Output of a DFT surrogate for real and hypothetical materials (not calculations):

formula  symmetry  case  theory  WF [eV]
Fe2CoSr3O8  Pmmm  (001) surface  ML-DFT-r2SCAN  4.1
Nb3S4  C2/m  (010) surface  ML-DFT-r2SCAN  4.4
GaLaO  Cmcm  (010) surface  ML-DFT-r2SCAN  2.9
Y3Sb2Te  I4/mmm  (001) surface  ML-DFT-r2SCAN  3.3